| Formula | Method | Result |
|---|---|---|
| MoSe2(0001) on BiInO3(110) | ML-r2SCAN+rVV10 with HSE06 band edges | VBO (MoSe2 − BiInO3) 0.9 eV |
| glassy ScSiAlON (14.7 at.% Sc, 13.9 at.% Si, 11.1 at.% Al, 48.3 at.% O and 12.1 at.% N) | an ML model of a learned potential | density 3.1 g/cm3 |